Estimates from a network trained on simulations for real and hypothetical materials:

When monoclinic TlCo31Ge16Te16 in P2 is calculated with ML-HSEsol, the estimated Eg is 0.00 eV.
We ran ML-HSE06 hybrid DFT on rhombohedral DyBi3O6 in R-3 (remark: 4f levels left out) and found that its estimated Eg is 3.51 eV.
When trigonal TlTa4V2C2S8 in P-3m1 is calculated with ML-HSE06 hybrid DFT, the estimated Eg is 0.00 eV.
When monoclinic Cu3VO3 in P21 is calculated with ML-HSE06 hybrid DFT, the estimated Eg is 0.33 eV.
We ran ML-HSE06 hybrid DFT on CuMgGaSe3 in Cm and found that its estimated Eg is 1.29 eV.
We ran ML-HSE06 hybrid DFT on LaBr2F in Pnma and found that its estimated Eg is 5.12 eV.
When orthorhombic HoScS3 in Pnma is calculated with ML-HSE06 hybrid DFT (remark: 4f levels left out), the estimated Eg is 2.73 eV.
We ran ML-HSE06 hybrid DFT on Co2(TeO3)F2 in Pnma and found that its estimated Eg is 4.41 eV.
When monoclinic Ba2MnInPd3Se2 in P21 is calculated with ML-HSE06+D3, the estimated Eg is 0.00 eV.
We ran an ML model of an optimally tuned hybrid with spin-orbit coupling on tetragonal Na4US5 in I4/m and found that its estimated Eg is 2.43 eV.
When hexagonal bismuth phosphide in P63mc is calculated with ML-HSE06 with spin-orbit coupling, the estimated Eg is 0.00 eV.
We ran ML-HSE06 hybrid DFT on hexagonal NiPdTe3 in P63mc and found that its estimated Eg is 0.00 eV.
We ran ML-HSE06 hybrid DFT on rhombohedral Na2Hg(CO3)2 in R-3 and found that its estimated Eg is 3.27 eV.
When monoclinic Ba4Hg3O9 in C2/m is calculated with ML-GW (G₀W₀@r2SCAN), the estimated Eg is 3.14 eV.
We ran ML-HSE06 hybrid DFT on hexagonal Ni2ZnSnTe5 in P-6m2 and found that its estimated Eg is 0.00 eV.
We ran ML-GW (G₀W₀@r2SCAN) on cubic CePuThN4 in Pa-3 and found that its estimated Eg is 1.04 eV.
We ran ML-HSE06 hybrid DFT on trigonal Bi3Sb3As2Se10S2 in P3m1 and found that its estimated Eg is 0.84 eV.
When orthorhombic Sr3Au2Sb2 in Cmcm is calculated with ML-HSE06 hybrid DFT, the estimated Eg is 0.00 eV.
We ran ML-HSE06+D3 on tetragonal AgAlGe2P4 in I-42m and found that its estimated Eg is 0.51 eV.
We ran ML-HSE06 hybrid DFT on C8H8DyNO9 in P-1 (remark: 4f levels left out) and found that its estimated Eg is 4.24 eV.
When triclinic Ag2SeSF10 in P1 is calculated with ML-HSE06 hybrid DFT, the estimated Eg is 4.41 eV.
When CuZrSnS4 in Imma is calculated with ML-HSE06 hybrid DFT, the estimated Eg is 0.00 eV.
We ran ML-HSE06 hybrid DFT on rhombohedral Cs3Rb6Ag3Se4S2 in R3 and found that its estimated Eg is 2.76 eV.
We ran ML-DD-r2SCANH with spin-orbit coupling on FrTlZnReCl9 in P21/m and found that its estimated Eg is 2.25 eV.